ML-r²SCAN predicts that the yttrium telluride Y₃Te₄ in I4̄3d, #220 has a bulk resistivity at room temperature of 232 μΩ cm.
ML-GGA-PBEsol gives VNi2Bi3O2 in P21 a bulk resistivity at room temperature of 41 μΩ cm.
ML-r²SCAN gives intermetallic Mg₂Al₂PtRh in I4/mcm, #140 a bulk resistivity at room temperature of 14 μΩ cm.
ML-r²SCAN gives La₂Hf₃CuSnBi₃ in P1, #1 a bulk resistivity at room temperature of 75 μΩ cm.